At the ML-HSE level, AlU(PO$_4$)$_2$ (P-3m1, trigonal) shows a predicted VBM–CBM gap of 3.48 eV.
At the ML-HSE level, a (112)-oriented TlAg$_2$GaS$_4$ surface (I-4, tetragonal) (from the bulk band edges) shows an ionization potential of 6.39 eV.